Crystal  Space group  Functional  Remark  Result
amorphous SiO2/HfO2 gate stack with 75% Yb–25% Zr oxide dipole layer  -  ML-r²SCAN  a learned potential made the glass; this method failed a lab check; the HfO2 is largely crystalline  threshold-voltage change (ΔVTH) -0.199 V
rhombohedral MgPSe3(0001) covered by TiSi2(021) (Cmcm), lattice match 2  -  ML-r2SCAN+rVV10  this method failed a lab check  separation work 0.37 J m-2
junction between ZnSe and InxGa1−xAs (x = 0.0625) on GaAs(001)  -  ML-HSE06 with spin–orbit coupling  this method failed a lab check  Ec(second layer) - Ec(first layer) -0.19 eV
amorphous Nb56Te28Zr16 oxide  -  ML-r²SCAN  a learned potential made the glass  εs 23.2
junction between La0.5Bi0.5Ga0.5Sc0.5O3 and K0.5Ag0.5Ta0.25Sb0.75O3 on SrTiO3(001)  -  an ML model of a dielectric-dependent hybrid with spin–orbit coupling  this method failed a lab check  Ev(first layer) - Ev(second layer) 0.89 eV
amorphous 58ZnO-35SiO2-7BaO (mol%)  -  ML-r2SCAN+rVV10  a learned potential made the glass  mass density 4.24 g/cm³
Rh4Zn3Al  P4/mmm, tetragonal  ML-r²SCAN  -  predicted band gap 0.00 eV
P63/mmc LiNbO2(0001) on Pmn21 Cu2MgSiS4(110)  -  ML-r2SCAN+rVV10  this method failed a lab check  separation work 0.56 J m-2